Nb3Ir on ZnS(001)
functional: ML-r2SCAN
interface energy: 0.8 J/m²